Estimates for ideal, clean interfaces

ML-estimated r2SCAN+rVV10 run on Pm-3m HoHg(100) on P63/mmc Zn(0001) finished: work per unit area to separate the interface into two free surfaces = 2.2 J m-2
ML-estimated r2SCAN+rVV10 run on R32 Ni3Se2(11-20) on Fm-3m ZrO2(110) (remark: this method failed a lab check: work of separation) finished: work per unit area to separate the interface into two free surfaces = 1.8 J m-2
ML-estimated r2SCAN+rVV10 run on P3̄m1 HfTe₂(0001)/P3₂21 CaIr₂P₂(0001) interface (remark: this method failed a lab check: work of separation) finished: work per unit area to separate the interface into two free surfaces = 0.9 J m-2
ML-estimated r2SCAN+rVV10 run on P3121 IrGe4(0001) on P6/mmm YSi2(10-11) finished: work per unit area to separate the interface into two free surfaces = 2 J m-2
ML-estimated r2SCAN+rVV10 run on P6₂22 TaGe₂(101̄1)/R3̄m RbHoSe₂(0001) interface (remark: this method failed a lab check: work of separation) finished: work per unit area to separate the interface into two free surfaces = 0.4 J m-2
ML-estimated r2SCAN+rVV10 run on P6/mmm ThIr5(0001) on Fm-3m SnTe(100) (remark: this method failed a lab check: work of separation) finished: work per unit area to separate the interface into two free surfaces = 2.8 J m-2
ML-estimated r2SCAN+rVV10 run on Fm3̄m PaN(111)/Pm3̄n Nb₃Ge(111) interface finished: work per unit area to separate the interface into two free surfaces = 3.6 J m-2
ML-estimated r2SCAN+rVV10 run on Fe(110)/LiF(001) (remark: this method failed a lab check: a work of adhesion's change between two substrates) finished: reversible work per unit area to separate the interface into two free surfaces = 0.4 J m-2
ML-estimated r2SCAN+rVV10 run on P6/mmm TiB2(10-11) on Pnma SnS(100) (remark: this method failed a lab check: work of separation) finished: work per unit area to separate the interface into two free surfaces = 1.3 J m-2
ML-estimated r2SCAN+rVV10 run on Fd-3m LiZn(110) on Pnma YF3(010) (remark: this method failed a lab check: work of separation) finished: work per unit area to separate the interface into two free surfaces = 0.7 J m-2
ML-estimated r2SCAN+rVV10 run on Cmcm YGe₃(001)/Fm3̄m Li₂S(111) interface (remark: this method failed a lab check: work of separation) finished: work per unit area to separate the interface into two free surfaces = 0.7 J m-2
ML-estimated r2SCAN+rVV10 run on Cu(111) on TiSi2(010) (C49 structure) (remark: this method has passed no lab check, and failed one on pairs that react) finished: reversible work per unit area to separate the interface into two free surfaces = 3.1 J m-2
ML-estimated r2SCAN+rVV10 run on Cmcm HfSi₂(021)/P3̄m1 CaCd₂Sb₂(0001) interface (remark: this method failed a lab check: work of separation) finished: work per unit area to separate the interface into two free surfaces = 1 J m-2
ML-estimated r2SCAN+rVV10 run on I4/mcm CuAl₂(101)/I4/m Hf₅Te₄(100) interface finished: work per unit area to separate the interface into two free surfaces = 1.1 J m-2
ML-estimated r2SCAN+rVV10 run on Be(0001) on ZnO(11−20) (wurtzite structure) (remark: this method failed a lab check: a work of adhesion's change between two substrates) finished: reversible work per unit area to separate the interface into two free surfaces = 1.8 J m-2
ML-estimated r2SCAN+rVV10 run on Pm3̄m HoHg(100)/Ibam V₆Si₅(010) interface finished: work per unit area to separate the interface into two free surfaces = 3.4 J m-2
ML-estimated r2SCAN+rVV10 run on P2₁2₁2 Pd₇Se₄(110)/Cmcm Y₃Ge₄(001) interface finished: work per unit area to separate the interface into two free surfaces = 2.8 J m-2